Machine-learning estimates, not calculations

We ran surrogate HSE06 hybrid DFT on a pair made of a substitutional silicon impurity at the yttrium site and potassium in an interstitial position in cubic yttrium(III) oxide and found that its association energy (positive means attraction) for neutral defects is 2.06 eV.

We ran ML-HSE06 hybrid DFT on a pair made of a substitutional boron impurity at the zinc site and a substitutional silicon impurity at the indium site in IGZO in #10 (ordered alloy structure) and found that its association energy (positive means attraction) for Fermi energy at mid-gap is 0.02 eV.

We ran ML-predicted HSE06 hybrid DFT on a pair made of a substitutional aluminum impurity at the silicon site and manganese in an interstitial position in beta-silicon nitride in #176 and found that its association energy (positive means attraction) for Al_Si[-1] + Mn_i[0] ⇌ (Al_Si–Mn_i)[-1] is 0.19 eV.

When Ga on C's site next to Ga on C's site in 4H-SiC in P63mc is calculated with estimated HSE06 hybrid DFT, the association energy (positive means attraction) for Ga_C[0] + Ga_C[+1] ⇌ (Ga_C–Ga_C)[+1] is 1.06 eV.

When a pair made of a vacancy on the germanium sublattice and copper in an interstitial position in α-quartz germanium oxide in #152 is calculated with estimated HSE06 hybrid DFT, the association energy (positive means attraction) for V_Ge[-1] + Cu_i[+1] ⇌ (V_Ge–Cu_i)[0] is 3.51 eV.

When a pair made of a substitutional fluorine impurity at the oxygen site and a substitutional sulfur impurity at the oxygen site in theta-aluminium oxide is calculated with estimated HSE06 hybrid DFT, the association energy (positive means attraction) for neutral defects is 0.47 eV.

When Al on Zn's site next to interstitial Zn in wurtzite ZnO in P63mc is calculated with ML-predicted HSE06 hybrid DFT, the association energy (positive means attraction) for neutral defects is -0.68 eV.

We ran ML-predicted HSE06 hybrid DFT on a pair made of substitutional selenium and hydrogen in an interstitial position in c-silicon and found that its association energy (positive means attraction) for Se_Si[0] + H_i[+1] ⇌ (Se_Si–H_i)[+1] is 1.77 eV.

We ran ML-predicted HSE06 hybrid DFT on a pair made of a substitutional phosphorus impurity at the silicon site and a substitutional tantalum impurity at the silicon site in sinoite (disilicon dinitride oxide) and found that its association energy (positive means attraction) for Fermi energy at the conduction band edge is -0.07 eV.

We ran estimated HSE06 hybrid DFT on a pair made of a substitutional copper impurity at the gallium site and a substitutional oxygen impurity at the nitrogen site in wurtzite gallium(III) nitride and found that its association energy (positive means attraction) for Cu_Ga[-2] + O_N[+1] ⇌ (Cu_Ga–O_N)[-1] is 1.55 eV.

When a pair made of manganese in an interstitial position and nickel in an interstitial position in diamond-cubic germanium is calculated with ML-predicted HSE06 hybrid DFT, the association energy (positive means attraction) for Mn_i[0] + Ni_i[0] ⇌ (Mn_i–Ni_i)[0] is 0.34 eV.

We ran estimated HSE06 hybrid DFT on C on Mg's site next to Ga on Mg's site in MgO in Fm-3m and found that its association energy (positive means attraction) for C_Mg[-2] + Ga_Mg[+1] ⇌ (C_Mg–Ga_Mg)[-1] is 2.08 eV.